These calculated values have been blurred a little, so none is exact

GaAs (space group F-43m), S migration by the vacancy mechanism, zinc-blende, on As's site, paired with a vacancy of As, charge +2 by approximate HSE06 (remark: The guest and the vacancy have formal charges of one sign, so they may repel, and be kept together only by the definition) => rate-limiting migration barrier (in all three dimensions) 1.93 eV
HfO2, +4 state of Zr interstitial, polar orthorhombic by approximate HSE06 (remark: r2SCAN's barrier changed by +0.48 eV from the smaller supercell to the larger, so it may not be converged in the cell's size) => long-range migration barrier (along [0 0 1]) 3.15 eV
ZnO, interstitial Fe atoms carrying total charge +2, wurtzite, unpaired electrons: 4 by approximate HSE06 => migration barrier (within the (0 0 1) plane) 1.04 eV
Al2O3 (space group R-3c), interstitial F atoms [-1], corundum by approximate r2SCAN => migration barrier (in all three dimensions) 2.47 eV
InP, -2 state of Sn substituting In and migrating via a In vacancy, zinc-blende by approximate HSE06 => kinetic barrier to long-range diffusion (in all three dimensions) 1.58 eV
AlAs, interstitial P atoms with charge +1, zinc-blende by approximate r2SCAN => activation energy for migration (in all three dimensions) 1.01 eV
silicon, Co in interstitial configuration carrying total charge +1, unpaired electrons: 2 by approximate HSE06 => diffusion barrier (in all three dimensions) 0.24 eV
bixbyite In2O3, +3 state of substitutional Cl on the O sublattice diffusing with a O vacancy by approximate HSE06 => migration enthalpy (in all three dimensions) 1.73 eV
bcc Nb, Ta_Nb–V_Nb complex by approximate r2SCAN => migration energy (in all three dimensions) 0.34 eV
ZrO2 (space group P21/c), migration of interstitial Ru, monoclinic, charge +4, unpaired electrons: 2 by approximate r2SCAN => migration barrier (along [1 0 1]) 3.14 eV
AlN (space group P63mc), Pd in interstitial configuration in charge state 0, wurtzite by approximate r2SCAN => migration energy (within the (0 0 1) plane) 1.13 eV
BeO, Ag interstitial carrying total charge +1, wurtzite by approximate HSE06 (remark: In r2SCAN a form with the displaced host atom further from the guest, or the host further rearranged, lies up to 0.2 eV below the lowest compact form) => migration barrier (within the (0 0 1) plane) 0.93 eV
Y2O3 (space group Ia-3), +1 state of diffusing Au interstitials, bixbyite by approximate HSE06 => migration barrier (in all three dimensions) 0.69 eV
BN (space group P63/mmc), migration of interstitial Be, hexagonal, charge +2 by approximate r2SCAN => hopping barrier for long-range diffusion (within the (0 0 1) plane) 0.71 eV